{"compound": "Cs2PdSb", "space_group": "Fm-3m, no. 225", "method": "ML-r²SCAN+rVV10", "distance to the next conduction band [eV]": 0.85}
{"compound": "AgN2Cl", "space_group": "R3m, no. 160", "method": "ML-r²SCAN+rVV10", "distance to the next conduction band [eV]": 1.52}
{"compound": "PbP2S6", "space_group": "R3, no. 146", "method": "ML-r²SCAN+rVV10", "distance to the next conduction band [eV]": 1.71}
{"compound": "Ba3IrO5", "space_group": "C2/c, no. 15", "method": "ML-DFT-r2SCAN", "distance to the next conduction band [eV]": 0.03}
{"compound": "Ge13H18C9N5O2", "space_group": "P21/m, no. 11", "method": "ML-r²SCAN+rVV10", "distance to the next conduction band [eV]": 0.18}
{"compound": "Fr5PS4Cl2", "space_group": "Amm2, no. 38", "method": "ML-r²SCAN+rVV10", "distance to the next conduction band [eV]": 0.62}
{"compound": "SrLaAlS4", "space_group": "P21/m", "method": "ML-DFT-r2SCAN", "distance to the next conduction band [eV]": 1.11}
{"compound": "K3SI", "space_group": "R3, no. 146", "method": "ML-DFT-r2SCAN", "distance to the next conduction band [eV]": 1.69}
{"compound": "AgBi2HF6", "space_group": "R-3, no. 148", "method": "ML-DFT-r2SCAN", "distance to the next conduction band [eV]": 0.47}
{"compound": "C15H12Br2P2", "space_group": "P-1, no. 2", "method": "ML-r²SCAN+rVV10", "distance to the next conduction band [eV]": 0.04}
{"compound": "AgMg2GaO4", "space_group": "I-42m, no. 121", "method": "ML-DFT-r2SCAN", "distance to the next conduction band [eV]": 4.37}
{"compound": "C10H6AgBiO2", "space_group": "Cm", "method": "ML-r²SCAN+rVV10", "distance to the next conduction band [eV]": 0.13}
{"compound": "ScAlSe3", "space_group": "Ama2, no. 40", "method": "ML-r²SCAN+rVV10", "distance to the next conduction band [eV]": 0.03}
{"compound": "NaAgCaCl4", "space_group": "Imma, no. 74", "method": "ML-r²SCAN+rVV10", "distance to the next conduction band [eV]": 1.01}
{"compound": "KSmP4O12", "space_group": "C2/c, no. 15", "method": "ML-DFT-r2SCAN", "distance to the next conduction band [eV]": 0.57}
{"compound": "Sn2GeOsS4", "space_group": "P21", "method": "ML-r²SCAN+rVV10", "distance to the next conduction band [eV]": 0.17}
{"compound": "NiH7N7O4", "space_group": "Pc, no. 7", "method": "ML-r²SCAN+rVV10", "distance to the next conduction band [eV]": 0.04}
{"compound": "SrLiNdMnSe4", "space_group": "P1", "method": "ML-DFT-r2SCAN", "distance to the next conduction band [eV]": 0.55}
{"compound": "BaSr2GeCl8", "space_group": "Pmmm", "method": "ML-r²SCAN+rVV10", "distance to the next conduction band [eV]": 0.33}
{"compound": "Yb24V2O41", "space_group": "P222, no. 16", "method": "ML-DFT-r2SCAN", "distance to the next conduction band [eV]": 0.01}
{"compound": "Cs12TeBr10Cl2F4", "space_group": "P-1, no. 2", "method": "ML-r²SCAN+rVV10", "distance to the next conduction band [eV]": 0.13}
{"compound": "HgMoO4", "space_group": "C2/c, no. 15", "method": "ML-DFT-r2SCAN", "distance to the next conduction band [eV]": 0.23}
{"compound": "RbCsMoS4", "space_group": "P21/m, no. 11", "method": "ML-r²SCAN+rVV10", "distance to the next conduction band [eV]": 0.07}
{"compound": "Zn3Si2O5(OH)4", "space_group": "P31m, no. 157", "method": "ML-r²SCAN+rVV10", "distance to the next conduction band [eV]": 2.03}
{"compound": "Ag2H13C13I2N3", "space_group": "P-1, no. 2", "method": "ML-r²SCAN+rVV10", "distance to the next conduction band [eV]": 0.17}
{"compound": "Sr4YO(AsO4)3", "space_group": "P21/m, no. 11", "method": "ML-DFT-r2SCAN", "distance to the next conduction band [eV]": 0.78}
{"compound": "Tm2ZnO2Cl4", "space_group": "P-3m1", "method": "ML-DFT-r2SCAN", "distance to the next conduction band [eV]": 0.90}
{"compound": "AgTaWO6", "space_group": "P-31c, no. 163", "method": "ML-DFT-r2SCAN", "distance to the next conduction band [eV]": 0.01}
{"compound": "RbAgMo3O10", "space_group": "Pnma, no. 62", "method": "ML-DFT-r2SCAN", "distance to the next conduction band [eV]": 0.00}
{"compound": "Rb6BaCl8", "space_group": "Fm-3m, no. 225", "method": "ML-r²SCAN+rVV10", "distance to the next conduction band [eV]": 0.89}
{"compound": "RbAcSnS4", "space_group": "P21/m, no. 11", "method": "ML-r²SCAN+rVV10", "distance to the next conduction band [eV]": 0.37}
{"compound": "ordered Ba0.5Ca0.5NdBiO5", "space_group": "P-6m2, no. 187", "method": "ML-DFT-r2SCAN", "distance to the next conduction band [eV]": 0.90}